Surrogate-model predictions for materials that may not exist (not first-principles results).

Cd2InGaSi2N6 (P21) | ML-DD-r2SCANH with spin-orbit coupling | smallest vertical gap relative to the band gap Eg, both from DD-r2SCANH: 0.16 eV
HfTi₃Nb₄ (P4̄m2) | ML-r²SCAN | worst-axis resistivity scaling figure of merit ρ0 × λ: 12 ×10⁻¹⁶ Ω m²
Bi₃GaTe₆ (Cmc2₁) | ML-r2SCAN+rVV10 | splitting between the lowest and second-lowest conduction bands: 0.1 eV
YbPd2Si2 (I4/mmm) | ML-r²SCAN | opaque-surface solar absorptance α_sol: 35 %